Values estimated by a neural network for possibly hypothetical materials (not simulated directly):

Calculations on C8H5IN4 (P-1, no. 2) with ML-r²SCAN+rVV10 yield an electron effective mass of 5.6 electron masses.
With ML-r2SCAN meta-GGA, we obtain for a (013)-oriented LaCuC2 surface (Amm2, no. 38) a surface energy of 1.11 J/m².
Calculations on a (10-10)-oriented Sc2WC3 surface (P6_3/mmc, no. 194) with ML-r2SCAN meta-GGA yield an adsorption energy of O by r2SCAN of -1.87 eV.
Calculations on amorphous Hf78Ti22 oxide with ML-r²SCAN with HSE06's shift (remark: a learned potential made the glass; this method failed a lab check) yield an estimated Tauc gap of 4.31 eV.